Estimated by a model fitted to DFT

Calculations on tungsten at a hafnium site next to a cobalt interstitial in monoclinic HfO2 (P21/c) with estimated HSE06 (remark: shallow levels aren't counted) yield a transition level above valence band (+4/+3) of 2.08 eV.

With ML-predicted HSE06, we obtain for the Al monovacancy immediately neighbouring Nb at a site normally held by Al in alpha-Al2O3 (R-3c) (remark: shallow levels aren't counted) a thermodynamic +3/+2 level above the valence band of 0.05 eV.

With surrogate r2SCAN, we obtain for As substituting O and migrating via a O vacancy [+3] in Sc2O3 (Ia-3) (bixbyite) a migration barrier of 2.07 eV.

Calculations on the B_Zr substitutional defect as a nearest neighbour of Al substituting for Zr in Hf0.5Zr0.5O2 in hafnia's polar orthorhombic form, with Hf and Zr in alternate (001) planes with ML-predicted HSE06 yield a binding energy (positive if they attract) (Al_Zr(0) + B_Zr(+1) → Al_Zr–B_Zr(+1)) of 1.29 eV.

Calculations on a complex of H in an interstitial position and vanadium in an interstitial position in beta-Ga2O3 (C2/m) with ML-predicted HSE06 yield an Eb (positive if bound) for H_i[+1] + vanadium_i[+3] ⇌ (H_i–vanadium_i)[+4] of -0.85 eV.

With surrogate HSE06, we obtain for the Cr interstitial paired with the Be_C substitutional defect at nearest-neighbour distance in C (Fd-3m) (remark: shallow levels aren't counted) a thermodynamic +1/0 level above the valence band of 1.75 eV.

With ML-HSE06, we obtain for Nb in place of one Si atom paired with a Cl interstitial in silicon (remark: shallow levels aren't counted) a +2/+1 level relative to the VBM of 0.44 eV.

Calculations on a nearest-neighbor pair of substitutional Pd on the Si sublattice and N in place of one C atom in 4H-SiC with surrogate HSE06 yield a binding energy with the Fermi level at the conduction band's bottom of 1.83 eV.

With surrogate HSE06, we obtain for the nearest-neighbour configuration of one C atom in an interstitial position and Hf on the Zr sublattice in monoclinic ZrO2 (remark: shallow levels aren't counted) a transition level above valence band (0/-1) of 3.56 eV.

Calculations on Nb hopping via vacancies in InP (F-43m) (zinc-blende, on In's site, paired with a vacancy of In, charge -2) with estimated r2SCAN yield a long-range migration barrier of 1.73 eV.

With surrogate r2SCAN, we obtain for interstitial C diffusion in GeO2 (P42/mnm) (rutile, charge 0) a migration barrier of 1.7 eV.

Calculations on Nb migration by the interstitial mechanism in In2O3 (Ia-3) (bixbyite, charge +5) with estimated HSE06 yield a migration barrier of 1.58 eV.

Calculations on a complex of a F_O substitution and substitutional Mo on the Y sublattice in cubic Y2O3 (Ia-3) with ML-predicted HSE06 (remark: shallow levels aren't counted) yield a E_C − ε(+3/+2) of 3.4 eV.

Calculations on Ag on Ga's site next to Sr on Ga's site in 3C-GaP with ML-predicted HSE06 (remark: shallow levels aren't counted) yield a (0/-1) level measured from the valence band maximum of 0.36 eV.

With ML-estimated HSE06, we obtain for La on W's site next to interstitial Mn in bulk 2H-WS2 an association energy for La_W(-1) + Mn_i(+1) → La_W–Mn_i(0) of 1.67 eV.

With surrogate HSE06, we obtain for the Y_Ga-Y_Ga complex in wurtzite GaN a neutral-state association energy of -0.11 eV.

Calculations on a complex of substitutional P on the S site and a single Sc atom replacing Mo at nearest-neighbour separation in molybdenite (MoS2) (P63/mmc) with ML-predicted HSE06 yield a E_B (neutral) of 0.36 eV.

With ML-predicted HSE06, we obtain for Al substituting for Sn in the first coordination shell of substitutional F on the O site in α-SnO (remark: shallow levels aren't counted) a ε(+1/0) above the valence band maximum of 0.03 eV.

Calculations on In on the Ti sublattice with an interstitial Cr atom as its nearest neighbour in anatase (TiO2) with estimated HSE06 yield a complex binding energy for total charge +1 of 0.36 eV.

Calculations on the B_Si-Nb_Si pair in α-quartz SiO2 with ML-HSE06 (remark: shallow levels aren't counted) yield a 0/-1 ionization level above the VBM of 5.61 eV.

With surrogate HSE06, we obtain for C on Zn's site next to Fe on Zn's site in wurtzite ZnO (P63mc) a binding energy evaluated at the conduction band's bottom of 0.5 eV.

Calculations on Sb on Ga's site next to Sr on Ga's site in zinc-blende GaAs with estimated HSE06 yield a stabilization energy of the pair in Sb_Ga(+2) + Sr_Ga(-1) → Sb_Ga–Sr_Ga(+1) of 0.55 eV.

With estimated HSE06, we obtain for the -2 state of diffusing Se interstitials in YOF (rhombohedral) a migration enthalpy of 1.63 eV.

Calculations on Hf at a site normally held by Zn and the H interstitial on neighbouring sites in zinc-blende ZnS with ML-predicted HSE06 (remark: shallow levels aren't counted) yield a thermodynamic charge transition level (+3/+1) from the valence band of 0.96 eV.

Calculations on an extra Ni atom between lattice sites and substitutional Ga on the Al site side by side in wurtzite AlN (P63mc) with ML-HSE06 yield a complex binding energy, Ga_Al(0) + Ni_i(+2) → Ga_Al–Ni_i(+2) of 0.06 eV.

Calculations on C on O's site next to Mg on Cu's site in Cu2O (Pn-3m) with ML-estimated HSE06 (remark: shallow levels aren't counted) yield a +1/0 level, VBM-referenced of 0.18 eV.

Calculations on substitutional Sn on the Si sublattice beside substitutional Pt on the Ge sublattice in SiGe, ordered as zinc blende (the real alloy is random) with estimated HSE06 yield a binding energy (positive if they attract) (Pt_Ge(-2) + Sn_Si(0) → Pt_Ge–Sn_Si(-2)) of 0.21 eV.

With ML-predicted HSE06, we obtain for C on La's site next to In on La's site in hexagonal La2O3 (P-3m1) a binding energy (positive if they attract) (C_La(-5) + In_La(-2) → C_La–In_La(-7)) of -0.29 eV.

With ML-HSE06, we obtain for a complex of gallium replacing an oxygen atom and a sodium interstitial in HfSiO4 (I41/amd) a binding energy of the neutral pair of 4.25 eV.

With ML-estimated HSE06, we obtain for a complex of an Ag_In substitution and a Sn_In substitution in CuAu-I ordered InGaAs2 (an ordered alloy) (remark: shallow levels aren't counted) a transition level above valence band (0/-1) of 0.18 eV.

With surrogate r2SCAN, we obtain for Cr_i in charge state +2 in MgO (Fm-3m) (rock-salt) a migration enthalpy of 0.65 eV.

With ML-estimated HSE06, we obtain for the Mg_Si-Cr_i pair in β-Si3N4 an energy gain upon Mg_Si(0) + Cr_i(+2) → Mg_Si–Cr_i(+2) of 2.86 eV.